Surrogate-model predictions

Compound & Functional & Remark & Result \\
\hline
Nb$_3$Se$_4$(11$\bar{2}$0)/Be(0001) & ML-predicted r²SCAN+rVV10 & - & work of separation per unit area 0.81 J m-2 \\
Ta(110) on C-ended Ti3AlC(001) (antiperovskite structure) & ML-predicted r²SCAN+rVV10 & this method has passed no lab check, and failed one on pairs that react & interface separation energy 4.2 J m-2 \\
I4/mmm K2UO4(001) on Pnnm In4Se3(010) & ML-predicted r²SCAN+rVV10 & - & work of separation per unit area 0.19 J m-2 \\
NiSb$_2$(010)/Cu(100) & ML-predicted r²SCAN+rVV10 & - & work of separation per unit area 1.87 J m-2 \\
ZrH$_2$(101)/WC(10$\bar{1}$1) & ML-predicted r²SCAN+rVV10 & - & work of separation per unit area 3.31 J m-2 \\
Cd(10$\bar{1}$1)/AlAs(110) & ML-predicted r²SCAN+rVV10 & this method failed a lab check: work of separation & work of separation per unit area 0.79 J m-2 \\
CuAl(10$\bar{1}$)/AlN(10$\bar{1}$0) & ML-predicted r²SCAN+rVV10 & this method failed a lab check: work of separation & work of separation per unit area 1.92 J m-2 \\
YNi$_2$(100)/Pb(110) & ML-predicted r²SCAN+rVV10 & - & work of separation per unit area 2.14 J m-2 \\
P-3m1 SnSe2(0001) on R3m Ga3PO7(11-20) & ML-predicted r²SCAN+rVV10 & - & work of separation per unit area 0.4 J m-2 \\
Ni$_3$Sn$_4$(001)/WN(10$\bar{1}$2) & ML-predicted r²SCAN+rVV10 & - & work of separation per unit area 3.61 J m-2 \\
SrSn(010)/Ru$_7$B$_3$(10$\bar{1}$0) & ML-predicted r²SCAN+rVV10 & - & work of separation per unit area 2.37 J m-2 \\
Cu(110)/LuMg(100) & ML-predicted r²SCAN+rVV10 & - & work of separation per unit area 3.72 J m-2 \\